Estimates, from a fitted model

Columns: ML-estimated band-gap energy [eV]; ML-estimated heat of formation [eV/atom]; ML-estimated high-frequency dielectric constant; ML-estimated fusion temperature [K]
Eu$_{2}$Ge$_{2}$MnOSe$_{6}$, 2.00 -1.3 6.0 1179
Eu3Ir5O12, 1.08 -1.8 7.6 1858
Ag0.7Na0.3F, 3.50 -1.6 2.62 740
Ba$_{6}$Er$_{3}$BiTe$_{12}$ (barium erbium bismuth telluride), 1.07 -1.6 7.9 1585
La$_{2}$ZnMoO$_{6}$ (lanthanum zinc molybdenum oxide), 1.07 -2.9 4.91 1881
ZnPdTeO$_{5.88}$Se$_{0.12}$, 2.14 -1.1 5.3 1142
Co$_{0.1}$Li$_{0.9}$InS$_{2}$ (cobalt lithium indium sulfide), 2.53 -1.0 5.00 1272
Re$_{1.8}$Mn$_{0.2}$NiH$_{8}$O$_{12}$, 2.83 -1.3 3.18 654
O$_{7}$RbSi$_{2}$Ta, 5.36 -3.0 2.85 1758
Mg$_{0.9}$Sn$_{0.1}$O (magnesium tin oxide), 5.93 -2.9 3.34 2266
As$_{2}$Eu$_{2}$Se$_{5}$ [No. 4], 1.30 -1.1 9.2 1039
SrFe$_{0.4}$Pd$_{1.6}$Se$_{3}$ (strontium iron palladium selenide), 0.79 -1.0 9.7 1155
Au$_{2}$EuS$_{2}$, 1.70 -1.0 7.8 1279
AsCdHK$_{2}$S$_{4}$, 2.79 -0.80 4.06 801
Si2Cd5CO11, 4.11 -2.0 3.25 1525
Ag$_{2}$Zn$_{2}$O$_{3}$ (silver zinc oxide), 2.11 -1.0 5.3 1304
Sr$_{0.3}$Cd$_{0.7}$Ga$_{2}$S$_{4}$ (strontium cadmium gallium sulfide) [No. 82], 3.34 -1.0 5.2 1336
Y$_{3}$MoF$_{15}$ (yttrium molybdenum fluoride), 4.90 -3.7 2.28 933
Na$_{2}$HgSnSe$_{4}$ (sodium mercury tin selenide), 1.92 -0.73 6.4 919
Br$_{4}$Cs$_{2}$I$_{2}$Pt [No. 139], 1.52 -1.1 5.2 747
ErZn₃H₇O₇, 4.75 -1.6 2.85 859
AsSe$_{0.94}$S$_{0.06}$I, 1.77 -0.15 8.8 566
Mn2P2EuSe6, 1.83 -0.77 7.4 1130
OsC4O3.76S0.24, 3.24 -0.63 3.45 812